Machine-learning estimates, not calculations

With surrogate HSE06, we obtain for Pd replacing a C atom next to an extra, interstitial C atom in C (Fd-3m) a binding energy (positive if they attract) (between neutral defects) of 4.24 eV.

Calculations on Hf on Zr's site next to W on Zr's site in monoclinic ZrO2 (P21/c) with ML-estimated HSE06 yield a binding energy of the pair in charge state +2 of 0.05 eV.

With ML-HSE06, we obtain for a complex of phosphorus at a silicon site and a C_i interstitial in alpha-quartz SiO2 a charge-conserving binding energy for P_Si(+1) + C_i(+2) → P_Si–C_i(+3) of -1.95 eV.

Calculations on a complex of the Be-on-Ge substitution and a single P atom replacing O at nearest-neighbour separation in rutile GeO2 with estimated HSE06 yield a pair binding energy (Be_Ge(-2) + P_O(+1) → Be_Ge–P_O(-1)) of 1.7 eV.

Calculations on In on C's site next to O on Si's site in 3C-SiC with surrogate HSE06 yield a pair binding energy at total charge 0 of 3.33 eV.

Calculations on an empty Zn lattice site as a nearest neighbour of a vacancy on the In sublattice in crystalline InGaZnO4, with Ga and Zn ordered in rows with ML-HSE06 yield an energy lowering upon pairing, v_In(0) + v_Zn(-2) → v_In–v_Zn(-2) of 0.77 eV.

Calculations on a single In atom replacing Hf paired with Y on the Zr sublattice at nearest-neighbour distance in Hf0.5Zr0.5O2 in hafnia's polar orthorhombic form, with Hf and Zr in alternate (001) planes with surrogate HSE06 yield a binding energy (positive if they attract) (In_Hf(-1) + Y_Zr(-1) → In_Hf–Y_Zr(-2)) of -0.13 eV.

Calculations on a nearest-neighbor pair of an Y atom occupying a Hf site and an As_Hf substitution in polar orthorhombic HfO2 with ML-estimated HSE06 yield a reaction energy gain for As_Hf(+1) + Y_Hf(-1) → As_Hf–Y_Hf(0) of 0.42 eV.

Calculations on S on O's site next to a vacancy of O in α-Al2O3 with ML-estimated HSE06 yield a binding energy (positive if they attract) (S_O(0) + v_O(+2) → S_O–v_O(+2)) of 1.06 eV.